Learned estimates of DFT results for real and hypothetical materials

With ML-r2SCAN+rVV10, we obtain for Y2ScAlS6 [R3] (remark: without LO-TO splitting) a top optical phonon of 371 cm-1. Calculations on NaPrTe2 [I4/mcm, No. 140] with ML-r2SCAN+rVV10 (remark: without LO-TO splitting) yield a top optical phonon of 170 cm-1. With ML-r2SCAN+rVV10, we obtain for Be2CuNi3Ge2Te2Se6 [P1, No. 1] (remark: without LO-TO splitting) a top optical phonon of 496 cm-1. Calculations on CsNaCaCl3Br [Pnma] with ML-r²SCAN (remark: without LO-TO splitting) yield a top optical phonon of 275 cm-1. Calculations on BaCaSiO4 [Pnma, No. 62] with ML-r²SCAN (remark: without LO-TO splitting) yield a top optical phonon of 969 cm-1. Calculations on HfF4 [P21/c] with ML-r²SCAN (remark: without LO-TO splitting) yield a top optical phonon of 651 cm-1. With ML-r2SCAN+U, we obtain for Bi2InCrO6 [P21/c] (remark: without LO-TO splitting) a top optical phonon of 621 cm-1. With ML-HSE06, we obtain for Al3B2Rh3O12 [Ima2] (remark: without LO-TO splitting) a top optical phonon of 1119 cm-1. Calculations on TiV14N10 [I4/mmm] with ML-r²SCAN (remark: without LO-TO splitting) yield a top optical phonon of 691 cm-1. With ML-r2SCAN+U, we obtain for YRhWO6 [C2/m, No. 12] (remark: without LO-TO splitting) a top optical phonon of 838 cm-1. With ML-r2SCAN+U, we obtain for Cs2CrF6 [Fm-3m, No. 225] (remark: without LO-TO splitting) a top optical phonon of 616 cm-1. Calculations on Rb3ScTe3 [C2/m] with ML-r2SCAN+rVV10 (remark: without LO-TO splitting) yield a top optical phonon of 256 cm-1.